Approximate values from a learned model for known or invented materials (not calculations):

At the ML-r2SCAN+rVV10 with HSE06 band edges level, La incorporated on the Ba sublattice (La(Ba)) in Ba2CaAl2P4 (C2/m) (in the growth that favours it most) (remark: further charges may be stable) shows a formation energy with Fermi level in mid gap of 0.29 eV.

According to ML-r2SCAN with HSE06 band edges, a La vacancy defect (Vac(La)) in Cs3La2SnPtAuS5 (P-1) (in the growth that favours it most) (remark: further charges may be stable) has a formation energy with Fermi level in mid gap of 1.90 eV.